Calculated results with some random noise added

Q: What does approximate HSE06 give for oxygen-site chlorine neighboring aluminum-site yttrium (Cl_O–Y_Al) in α-aluminium oxide (remark: the host may rearrange around Cl_O–Y_Al(-1))?
A: The transition level below conduction band (+1/-1) is 0.26 eV.